PmAlO3 in Pnma by ML-r2SCANh → ΔE_f -3.66 eV/atom
Zr2Nb2V4O15 in C2/m by ML-r2SCAN+U → rigidity modulus 74 GPa
amorphous 37.9Al2O3·62.1SrO by ML-DFT-r2SCAN (remark: a learned potential made the glass) → ε(0) 10.4
face-centered cubic Ag(111) contact on rhombohedral CaPdF6(01-12) by ML-r2SCAN+rVV10 with HSE06 band edges (remark: this method failed a lab check) → electron injection barrier 0.91 eV
Sc6GaOs3Au2 in P3m1 by ML-r2SCAN+rVV10 → estimated energy gap 0.00 eV
Rb5Na5Hf2P6 in P21/c by ML-DFT-r2SCAN → estimated energy gap 1.77 eV
ZrMoN2 in P63/mmc by ML-DFT-PBEsol → resistivity ρ at 300 K 53 μΩ-cm
Fe5Mg2 in R-3m by ML-DFT-r2SCAN → ΔE_f 0.12 eV/atom
GaN/In0.1875Al0.25Ga0.5625N, coherently strained to (0001)-oriented AlN by ML-HSE06 + SOC (remark: this method failed a lab check) → valence band offset ΔE_v (positive if lower in In0.1875Al0.25Ga0.5625N) -0.08 eV
La2NiP4Ge2 in I4/mmm, (001) surface by ML-DFT-r2SCAN → E_vac − E_F 4.81 eV
SiInO2 in Amm2 by ML-r2SCAN+rVV10 → rigidity modulus 32.2 GPa
Sr0.5Pb0.5SnO3/AgNbO3 on NdLuO3(001) by an ML model of a dielectric-dependent hybrid + SOC (remark: this method failed a lab check) → conduction band offset ΔE_c (positive if lower in Sr0.5Pb0.5SnO3) -0.70 eV
BaCaW2O8 in Pna21, Ca on W's site by ML-DD-RSH-CAM (remark: further charges may be stable) → acceptor level (0/-) above E_v 3.20 eV
Li2FeP4O12 in Pc by ML-r2SCAN+U → CBM effective mass 20.3 mₑ
Ni3Sb contact on ZnO(10-10) by ML-DFT-r2SCAN → interfacial energy 1.08 J/m²
ScZn on AlGaN2(0001) by ML-DFT-r2SCAN → interfacial energy -0.57 J/m²
Rb3Ho3Ta2O11 in P21 by ML-DFT-r2SCAN → ΔE_f -3.19 eV/atom
C16I12MnN8 in P-1 by ML-r2SCAN+rVV10 → estimated energy gap 1.34 eV
PrO(311) in Fm-3m by ML-DFT-r2SCAN → ΔE_H* (r2SCAN) -0.79 eV
Sr2CdWO6 in Fm-3m, (110) surface by ML-r2SCAN+U → surface energy per unit area 1.02 J/m²
a-B0.5Sn0.5O1.07N0.46/4H-SiC insulator-semiconductor interface by ML-r2SCAN with hybrid band edges (remark: a learned potential made the glass; this method failed a lab check) → conduction band offset (CBO, B0.5Sn0.5O1.07N0.46 relative to 4H-SiC) -0.19 eV
TaMoRe2 in Fm-3m by ML-DFT (LDA) → bulk modulus K 334 GPa
Ba3ScAl6GaTe15 in P-1 by ML-DFT-r2SCAN → bulk modulus K 23.3 GPa
SrMnO2 in Cmmm, Tl on Mn's site by ML-r2SCAN+rVV10 with HSE06 band edges (remark: further charges may be stable) → donor level (+/0) above E_v 1.25 eV
Zr3Si4SnO16 in I41/a by ML-r2SCAN, quasi-harmonic to first order → direction-averaged linear expansion coefficient α_L(300 K) computed with the r2SCAN functional 4.0 ppm/°C
K2CaF4 in P21/c by ML-DFT-r2SCAN → estimated energy gap 7.19 eV
K5Ba15Tl3Pt6O28 in P321 by ML-DFT-r2SCAN → estimated energy gap 1.03 eV
GdP5 in P21/m, for T = 300 K by ML-DFT-r2SCAN → monoisotopic lattice thermal conductivity 7.1 W/m·K
In0.375Ga0.625Sb/InSb, coherently strained to (001)-oriented In0.125Al0.875Sb by ML-HSE06 + SOC (remark: this method failed a lab check) → valence band offset ΔE_v (positive if lower in InSb) -0.19 eV
SnS2 in P21/c, interstitial S by ML-DFT-HSE06 (remark: further charges may be stable) → donor level (+/0) above E_v 0.66 eV
ScRh3 contact on c-BN(110) by ML-r2SCAN with HSE06 band edges (remark: this method failed a lab check) → electron injection barrier 2.96 eV
Mg2SiO4(100) (olivine structure) with a CuAu(101) overlayer by ML-r2SCAN+rVV10 with HSE06 band edges → electron injection barrier 3.82 eV